Surrogate-model predictions

orthorhombic CaTi2O4(001) on rhombohedral BaSnF6(01-12) | ML-r²SCAN+rVV10 (remark: this method failed a lab check: work of separation) | work of interfacial separation: 2.21 J/m2
Ti(0001) on ZnWO4(010) (wolframite structure) | ML-r²SCAN+rVV10 (remark: this method failed a lab check: a work of adhesion's change between two substrates) | work of separation (WoS): 3.62 J/m2
Sb(0001) on LaOCl(001) (matlockite structure) | ML-r²SCAN+rVV10 (remark: this method failed a lab check: a work of adhesion's change between two substrates) | work of separation (WoS): 0.28 J/m2
Pm-3m LiTl(110) on I41/amd Zr9S2(001) | ML-r²SCAN+rVV10 | work of interfacial separation: 2.15 J/m2
fcc Au(110) on α2-Ti3Al(10-10) | ML-r²SCAN+rVV10 | work of interfacial separation: 3.87 J/m2
rhombohedral MoB2-structured MoB2(01−12)/NiAl(110) interface | ML-r²SCAN+rVV10 (remark: this method has passed no lab check, and failed one on pairs that react) | work of separation (WoS): 3.01 J/m2
L12 ScRh3(111) on hexagonal Pd2Si(0001) | ML-r²SCAN+rVV10 | work of interfacial separation: 3.63 J/m2
C15 ScNi2(100) on tetragonal TiSb2(110) | ML-r²SCAN+rVV10 | work of interfacial separation: 3 J/m2
bcc Na(110) on tetragonal CoSn2(101) | ML-r²SCAN+rVV10 | work of interfacial separation: 1.03 J/m2
hexagonal Ta3AlC2(0001) on tetragonal BaO2(110) | ML-r²SCAN+rVV10 (remark: this method failed a lab check: work of separation) | work of interfacial separation: 2.03 J/m2
fcc Cu(111) on rhombohedral Al4C3(0001) | ML-r²SCAN+rVV10 (remark: this method failed a lab check: work of separation) | work of interfacial separation: 1.63 J/m2
cubic LaRu2(100) on cubic V3Sb(100) | ML-r²SCAN+rVV10 | work of interfacial separation: 4.05 J/m2